the junction between SiGe (Ge fraction 0.90625) and MgS, (110) orientation, at the in-plane lattice constant of InP was studied in ML-HSE06 + SOC (remark: this method failed a lab check), where its band offset VBM(first layer) − VBM(second layer) equals 2.5 eV.
Within ML-r²SCAN+rVV10 with HSE06 band edges, monolayer α-In2Se3 (octahedral In down) on Ir(111) (remark: this method failed a lab check) is found to have a Schottky barrier to the conduction band of -0.3 eV.